| compound | symmetry | functional | size of the spin polarisation at Fermi level [%] |
|---|---|---|---|
| monoclinic Mn₅CAs₂ | C2/m | ML-r²SCAN+rVV10 | 1 |
| tetragonal Mn₁₂Co₁₈Ge₆I₃Br₄Cl₂ | P4mm | ML-r2SCAN | 8 |